Estimates, from a fitted model

For each compound: ML-estimated average volume per atom [Å³]; ML-estimated thermal conductivity κ [W/m·K]
LiAg2P2.82As0.18H2O10 11.88, 1.00
Li4GaSi3Sb3O17 11.00, 2.87
K2Mn2Se3O12 14.80, 1.75
Na2B12Cu8I12Se17 24.9, 1.78
NdCr2H7CNO8 9.58, 1.53
La5Sn2.7Zr0.3O 29.2, 0.90
VAgAuF9 14.53, 0.71
AlH10N2Cl5O 13.19, 1.03
MgPbPdO4 (space group Imma) 12.53, 4.24
ZrC0.59O0.41 12.77, 32.5
YbAgS2O8 12.92, 2.35
Cs2LiH6N3 13.81, 1.12
Cs2NaSbO4 20.1, 0.99
Cs3(Cu4Te3)2 26.4, 2.14
BaGd2MgSe5 (space group I4/mcm) 26.6, 0.78
Ca3La3ScO9 (space group P63cm) 15.09, 1.86